ML-r2SCAN+rVV10 with HSE06 band edges predicts that R-3 CaPdF₆(01-12) with a Fm-3m Al(110) overlayer (remark: this method failed a lab check) has a barrier height Φ_Bn of 0.93 eV.